Properties predicted by machine learning for possibly hypothetical materials:

non-crystalline Te54Si34S12
functional: an ML model of a learned potential
density: 3.79 g/cm³

amorphous As42Ta28La19Ti11 oxide
functional: an ML model of a learned potential
density: 5.29 g/cm³